# Machine-learning estimates for possibly hypothetical materials (not first-principles results)

Formula & Space group & System & Method & Remark & Result \\
\hline
TiW₂Re & F4̄3m & (111)-oriented surface & ML-r2SCAN & - & surface energy 3.60 J/m2 \\
film of Ag(110) on CaMoO₄(001) & - & - & ML-r2SCAN+rVV10 & this method failed a lab check & work of separation 0.55 J/m² \\
FeCo₂Ag₄ & P4/mmm & (112)-oriented surface & ML-r2SCAN & - & work function 4.41 eV \\
Ba₃Ge₂O₇ & Cmmm & - & ML-r2SCAN+rVV10 & - & mean electron effective mass 0.35 m_e \\
Ge₂₆.₆Y₉.₃O₅₇.₆N₆.₄ glass & - & - & an ML model of a learned potential & - & density 4.15 g/cm³ \\
Mo (molybdenum) & - & dilute limit of Si doping & ML-r2SCAN & - & heat of solution from its element -0.54 eV \\
junction between CdSe₀.₉₃₇₅Te₀.₀₆₂₅ and In₀.₂₅Ga₀.₇₅As₀.₂₅Sb₀.₇₅ (substrate: GaSb(001)) & - & - & ML-HSE06 + spin-orbit coupling & this method failed a lab check & hole barrier from the first layer into the second -1.22 eV \\
CsV₄Pd₆Au₂S₁₀ & P3m1 & - & ML-r2SCAN & without LO-TO splitting & highest zone-center phonon frequency 458 cm-1 \\